ML-DFT (r2SCAN) gives a Ti₃Zr/HfSiO₄ gate stack (remark: a learned potential made the glass; this method failed a lab check) an effective metal work function of 3.94 eV.

ML-DFT (r2SCAN) predicts that a ReTa/SiO₂ gate stack (remark: a learned potential made the glass; this method failed a lab check) has an effective metal work function of 4.05 eV.

ML-DFT (r2SCAN) gives crystalline NbZr on amorphous Al2O3 with 7 O/nm² between them (remark: a learned potential made the glass; this method failed a lab check) an effective metal work function of 3.56 eV.

ML-DFT (r2SCAN) gives a crystalline HfWN₂/Al₂O₃ gate stack, with 2 O/nm² at the interface (remark: a learned potential made the glass; this method failed a lab check) an effective metal work function of 4.14 eV.

ML-DFT (r2SCAN) gives Os3Mg on amorphous HfO2 (remark: a learned potential made the glass; this method failed a lab check) an effective metal work function of 3.59 eV.

ML-DFT (r2SCAN) gives Cd3Pd on amorphous Al2O3 with 4.5 O/nm² between them (remark: a learned potential made the glass; this method failed a lab check) an effective metal work function of 5.30 eV.

ML-DFT (r2SCAN) gives MgMo on amorphous ZrO2 (remark: a learned potential made the glass; this method failed a lab check) an effective metal work function of 3.56 eV.

ML-DFT (r2SCAN) gives Pt3Os on amorphous HfO2 (remark: a learned potential made the glass; this method failed a lab check) an effective metal work function of 4.92 eV.

ML-DFT (r2SCAN) gives a Ti₃Si/ZrO₂ gate stack, with 7 O/nm² at the interface (remark: a learned potential made the glass; this method failed a lab check) an effective metal work function of 3.74 eV.

ML-DFT (r2SCAN) gives a largely disordered MgV/ZrO₂ gate stack (remark: a learned potential made the glass; this method failed a lab check) an effective metal work function of 3.52 eV.

ML-DFT (r2SCAN) gives a MgOs/ZrO₂ gate stack (remark: a learned potential made the glass; this method failed a lab check) an effective metal work function of 3.56 eV.

ML-DFT (r2SCAN) gives Pt3Sb on amorphous ZrO2 (remark: a learned potential made the glass; this method failed a lab check) an effective metal work function of 4.85 eV.

ML-DFT (r2SCAN) predicts that Sn3Pb on amorphous Al2O3 (remark: a learned potential made the glass; this method failed a lab check) has an effective metal work function of 4.25 eV.

ML-DFT (r2SCAN) predicts that a La₃Os/ZrO₂ gate stack (remark: a learned potential made the glass; this method failed a lab check) has an effective metal work function of 3.57 eV.

ML-DFT (r2SCAN) gives a crystalline Hf₃NbN₄/HfSiO₄ gate stack, with 4.5 O/nm² at the interface (remark: a learned potential made the glass; this method failed a lab check) an effective metal work function of 4.49 eV.

ML-DFT (r2SCAN) gives a PbLu/HfO₂ gate stack (remark: a learned potential made the glass; this method failed a lab check) an effective metal work function of 3.30 eV.

ML-DFT (r2SCAN) predicts that ZnSc on amorphous HfO2 (remark: a learned potential made the glass; this method failed a lab check) has an effective metal work function of 3.38 eV.

ML-DFT (r2SCAN) gives a CoTa/Al₂O₃ gate stack, with 4.5 O/nm² at the interface (remark: a learned potential made the glass; this method failed a lab check) an effective metal work function of 4.29 eV.

ML-DFT (r2SCAN) gives a crystalline Cr₃NbN₄/HfO₂ gate stack (remark: a learned potential made the glass; this method failed a lab check) an effective metal work function of 3.92 eV.

ML-DFT (r2SCAN) gives Lu on amorphous Al2O3 (remark: a learned potential made the glass; this method failed a lab check) an effective metal work function of 3.41 eV.

ML-DFT (r2SCAN) predicts that a crystalline Ta₃TiN₄/ZrO₂ gate stack (remark: a learned potential made the glass; this method failed a lab check) has an effective metal work function of 3.97 eV.

ML-DFT (r2SCAN) gives a Ru₃Pt/Al₂O₃ gate stack, with 4.5 O/nm² at the interface (remark: a learned potential made the glass; this method failed a lab check) an effective metal work function of 5.68 eV.

ML-DFT (r2SCAN) gives La3Mg on amorphous HfO2 (remark: a learned potential made the glass; this method failed a lab check) an effective metal work function of 3.27 eV.

ML-DFT (r2SCAN) gives a crystalline Hf₃AlN₄/Al₂O₃ gate stack, with 7 O/nm² at the interface (remark: a learned potential made the glass; this method failed a lab check) an effective metal work function of 4.35 eV.